Estimates for ideal, clean interfaces

Pnnm Ti2Se(100) on Fm-3m TiN(100) / ML-r2SCAN+rVV10 / work of separation: 1.82 J/m²
Te₂O₅(001)/BeO(0001)A interface / ML-r2SCAN+rVV10 / work of separation: 1.83 J/m²
Al(100)/AuBr(001) interface / ML-r2SCAN+rVV10 (remark: this method failed a lab check: work of separation) / work of separation: 0.32 J/m²
CoPt(100)/ZrOS(100) interface / ML-r2SCAN+rVV10 (remark: this method failed a lab check: work of separation) / work of separation: 2.29 J/m²
Au(111)/Ti₂N(101) interface / ML-r2SCAN+rVV10 (remark: this method has passed no lab check, and failed one on pairs that react) / work of separation: 3.04 J/m²
LaNi₂(100)/Ca₂SiO₄(100) interface / ML-r2SCAN+rVV10 (remark: this method failed a lab check: work of separation) / work of separation: 1.31 J/m²
P63/mmc NiSb(10-10) on R-3m CuInO2(01-12) / ML-r2SCAN+rVV10 (remark: this method failed a lab check: work of separation) / work of separation: 0.64 J/m²
AgMg(110)/BeO(112̄0) interface / ML-r2SCAN+rVV10 (remark: this method failed a lab check: a work of adhesion's change between two substrates) / work of separation: 0.53 J/m²
MgAu(110)/LaGaO₃(001) interface / ML-r2SCAN+rVV10 (remark: this method failed a lab check: work of separation) / work of separation: 1.49 J/m²
Ag(001) on WSi-ended W5Si3(110) (W5Si3 structure) / ML-r2SCAN+rVV10 (remark: this method has passed no lab check, and failed one on pairs that react) / work of separation: 2.77 J/m²
Al(111)/NbGa₃(101) interface / ML-r2SCAN+rVV10 / work of separation: 2.51 J/m²
As₂Te₃(100)/ZnO(101̄0) interface / ML-r2SCAN+rVV10 / work of separation: 0.36 J/m²
Nb₃B₄(001)/HfGe₂(021) interface / ML-r2SCAN+rVV10 / work of separation: 3.52 J/m²
cubic CuI(100)/TiS₂(0001) interface / ML-r2SCAN+rVV10 / work of separation: 0.47 J/m²
Cmce Ga(100) on R-3m Bi(01-12) / ML-r2SCAN+rVV10 / work of separation: 0.79 J/m²
Fm-3m Co2MnSi(111) on I4/mcm BaTe2(112) / ML-r2SCAN+rVV10 (remark: this method failed a lab check: work of separation) / work of separation: 1.81 J/m²
Pm-3m Sr3BiN(110) on Pnnm OsAs2(010) / ML-r2SCAN+rVV10 / work of separation: 0.99 J/m²
TaSb₂(101̄)/HfC(100) interface / ML-r2SCAN+rVV10 / work of separation: 0.89 J/m²
Cd(0001)/B-terminated ScB₂(0001) interface / ML-r2SCAN+rVV10 (remark: this method has passed no lab check, and failed one on pairs that react) / work of separation: 2.15 J/m²
CaZrO₃(100)/PdS₂(001) interface / ML-r2SCAN+rVV10 / work of separation: 0.47 J/m²
In(001)/rhombohedral Al₂O₃(0001) interface / ML-r2SCAN+rVV10 (remark: this method failed a lab check: work of separation) / work of separation: 0.84 J/m²
Ta₅Si₃(110)/CdSnAs₂(110) interface / ML-r2SCAN+rVV10 (remark: this method failed a lab check: work of separation) / work of separation: 2.58 J/m²
P4/mmm TiAl(001) on Cm InGa3N4(010) [wurtzite (11-20)] / ML-r2SCAN+rVV10 (remark: this method failed a lab check: work of separation) / work of separation: 3.9 J/m²
cubic La(111)/Zr₃O(0001) interface / ML-r2SCAN+rVV10 / work of separation: 2.56 J/m²